Neural-network predictions for real and hypothetical materials.

ML-r²SCAN gives CaAg2SiS4 in Cm, No. 8 an ε_inf of 5.60.
ML-r²SCAN gives Ba2O3 in P21/c, No. 14 an ε_inf of 3.77.
ML-HSE06 gives Ruddlesden-Popper Sr2MnO4 an ε_inf of 5.07.
ML-HSE06 gives SrAg2GeO2S2 in C2, No. 5 an ε_inf of 4.75.
ML-r²SCAN gives KPrP4O12 in C2/c an ε_inf of 2.56.
ML-HSE06 predicts that Ca2AsBr in R-3m, No. 166 has an ε_inf of 5.25.
ML-HSE06 predicts that KNa2YI6 in P2/c, No. 13 has an ε_inf of 3.27.
ML-HSE06 predicts that VSeF3 in P21/c has an ε_inf of 3.98.
ML-HSE06 predicts that dibismuth trimolybdenum dodecaoxide (Bi2Mo3O12) in P4/m, No. 83 has an ε_inf of 4.61.
ML-r²SCAN predicts that CdBe2Se3 in Cmc21, No. 36 has an electronic contribution to the dielectric constant from r2SCAN of 5.92.
ML-HSE06 predicts that Li3As7O19 in P63/m, No. 176 has an ε_inf of 3.16.
ML-HSE06 predicts that ZnTl2SiP4 in I-42m has an ε_inf of 11.5.
ML-r²SCAN and r²SCAN+rVV10 predicts that LiAc2AgO4 in P4/mmm, No. 123 has an ε_inf of 4.72.
ML-HSE06 predicts that Y2Ni7W5O25 in P21/m, No. 11 has an ε_inf of 4.49.
ML-r²SCAN gives Sb2O2Se in Pmn21, No. 31 an ε_inf of 8.2.
ML-HSE06 predicts that sodium holmium fluoride (NaHoF4) in I4/mcm, No. 140 has an ε_inf of 2.14.
ML-HSE06 gives SrTiSb6O18 in P4mm an ε_inf of 3.89.
ML-r²SCAN and r²SCAN+rVV10 gives niobium oxide dibromide (NbOBr2) in C2, No. 5 an ε_inf of 5.53.
ML-r²SCAN predicts that CaMnAl3Ag3O8 in Pna21, No. 33 has an electronic contribution to the dielectric constant from r2SCAN of 3.98.
ML-r²SCAN+rVV10 and HSE06 predicts that BaSrNF in R3m has an ε_inf of 4.39.
ML-r²SCAN predicts that Ga(TaO2)(TaO3)4 in C2, No. 5 has an electronic contribution to the dielectric constant from r2SCAN of 4.92.
ML-r²SCAN predicts that Ag2InAlTe4 in Pmn21, No. 31 has an ε_inf of 8.5.
ML-HSE06 gives Sm3VCd2Mo2O15 in C2/c, No. 15 an ε_inf of 3.94.
ML-r²SCAN predicts that Ga4SnSe7 in Pc, No. 7 has an ε_inf of 6.78.
ML-r²SCAN gives Si3P2H6 in I213, No. 199 an electronic contribution to the dielectric constant from r2SCAN of 3.02.
ML-r²SCANh gives Ba3Ga3TaSi2O14 in P321 an ε_inf of 3.21.
ML-HSE06 predicts that Ca2TiNb3SbO13 in C2/c, No. 15 has an ε_inf of 4.55.
ML-r²SCAN gives TiPbO4 in I41/a, No. 88 an electronic contribution to the dielectric constant from r2SCAN of 6.84.
ML-HSE06 predicts that Sr3Th12PbO28 in P-4, No. 81 has an ε_inf of 4.16.
ML-HSE06 predicts that silver gallium sulfide (AgGaS2) in P-4m2, No. 115 has an ε_inf of 5.83.
ML-HSE06 gives Cs3TaS4 in Pnma, No. 62 an ε_inf of 3.41.
ML-r²SCAN and r²SCAN+rVV10 predicts that Sc4Bi2Te3Se6 in Pm, No. 6 has an ε_inf of 10.9.